Approximate values from a learned model for real and hypothetical materials

Formula & Symmetry & Case & Theory & Remark & Result \\
\hline
Sr0.5Pb0.5Sn0.75Ti0.25O3/Sr0.5Pb0.5Zr0.25Hf0.75O3 on Sr0.5Pb0.5Zr0.75Sn0.25O3(001) & - & - & an ML model of a dielectric-dependent hybrid + spin-orbit coupling & this method failed a lab check & conduction band offset ΔEc (positive if lower in Sr₀.₅Pb₀.₅Sn₀.₇₅Ti₀.₂₅O₃) 0.63 eV \\
Cu₃Rh₂IrO₆ & C2/m & - & ML-r²SCAN & - & incompressibility 181 GPa \\
antimony(0001) on a cubic perovskite-type SrVO₃(110) substrate & - & - & ML-r²SCAN+rVV10 & this method failed a lab check & reversible work per unit area to separate the interface into two free surfaces 0.39 J m-2 \\
HfNbCo & I4mm & (110) surface & ML-GGA-PBEsol & - & work function Φ 4.20 eV \\
Ni₅S₄ & P2₁/c & Ni/S site exchange, charge: 0 & ML-r²SCAN & - & ΔE for site exchange of a nearby atom pair 3.63 eV \\
PdCuZn₄ & C2/m & - & ML-HSE06 & - & predicted electronic band gap 0.00 eV \\
Al₃PO₇ & R3m & temperature: 300 & ML-r²SCAN & - & lattice contribution to the thermal conductivity at 300 K (directional average, single isotope per element, r2SCAN + BTE) 18.1 W/m-K \\
C10H8S2 & P21 & - & ML-r²SCAN+rVV10 & - & CBM effective mass 3.7 m_e \\
YAlTeO₆ & P312 & V_O[0], O-rich & ML-r²SCAN & - & defect formation energy 3.52 eV \\
CrNb₅Se₈ (001) surface & Pm & - & ML-r²SCAN & - & work function Φ 4.46 eV \\
BaSrSi2Te6 & P-31m & - & ML-r²SCAN+rVV10 & - & effective mass of holes 0.80 m_e \\
Sc₆CoGa₅ & Cmmm & - & ML-r²SCAN & - & formation energy -0.60 eV per atom \\
molybdenum(110) on an orthorhombic perovskite-type sodium tantalate (120) substrate & - & - & ML-r²SCAN+rVV10 with HSE06 band edges & - & electron injection barrier 0.08 eV \\
CdAl2S4 & I-4 & at 300 K & ML-r²SCAN & - & κL (isotopically pure) 7.1 W/m-K \\
Ta(110) on Si2N2O(110) (sinoite structure) & - & - & ML-r²SCAN+rVV10 with HSE06 band edges & - & electron injection barrier 3.62 eV \\
P63/mmc C(0001) on Fm-3m CaS(100) & - & - & ML-r²SCAN+rVV10 with HSE06 band edges & this method failed a lab check & electron injection barrier 2.52 eV \\
Cs3GeS3 & C2/m & neutral S vacancy, S-rich & ML-r²SCAN & - & defect formation energy 2.39 eV \\
MgV₃Si₂O₈ (111) surface & Cmcm & - & ML-r²SCAN & - & ionisation energy 3.49 eV \\
Be3Nb4Sn3Rh6 & Cmcm & (012) surface & ML-r²SCAN & - & work function Φ 4.36 eV \\
Zn₄CdSe₅ & Ima2 & - & ML-r²SCAN+rVV10 & - & modulus of rigidity 25.3 GPa \\
CsScGeS₃ & P2₁/m & - & ML-r²SCAN+rVV10 & - & CBM effective mass 0.56 m_e \\
Ra₅NdLuO₁₁ & Pmna & - & ML-r²SCAN & - & CBM effective mass 0.85 m_e \\
Ca2BC9 & I-4m2 & - & ML-r²SCAN & - & bulk resistivity at room temperature 15.7 μΩ·cm \\
BaSi₂O₅ & Pnma & Al_Si, in the growth that favours it most & ML-r²SCAN with HSE06 band edges & further charges may be stable & midgap formation energy 0.58 eV \\